Estimates, from a fitted model

# ML-estimated melting point [K]; ML-estimated average atomic volume [Å³]; ML-estimated Debye temperature [K]
Ta₂Nd is 1891 22.5 160
DyPr₃Sb₃As is 2193 30.0 240
TiMgS₃ is 1374 18.94 390
InMn₂Gd₆ is 1223 27.2 200
AuCl₄ is 361 26.6 130
Ga₃As₂Se₂ is 1268 23.5 270
RhPt9 is 1879 14.89 240
Zr0.72Ti0.28S3 is 1410 20.0 310
Hg₂Ti₂O₇ is 1182 12.16 320
BiPSe₄ is 867 27.0 160
FeSb (iron monoantimonide) is 1295 17.70 320
Mo₂NiRb₂O₈ is 1279 17.81 270
Rh2ZnSb is 1568 14.93 290
La1.95Sm0.05C3.025 is 1942 17.07 350
As₂Ni₃S₂ is 1057 15.04 300
Zn₂Sc₂GeO₇ is 1893 11.24 530
PSeCl9 is 310 27.5 160
PtMo₃Sr₉O₂₀ is 1825 14.26 380
KH₃Cl₄ is 313 21.6 200
FeCsH₄Cl₈ is 407 22.2 170
Sr2Mg(BO2)6 is 1339 10.65 520
TiSc is 1676 20.8 360
PCl₅ (phosphorus pentachloride) is 252 28.0 160
C2/c I₂O₇ is 483 14.37 270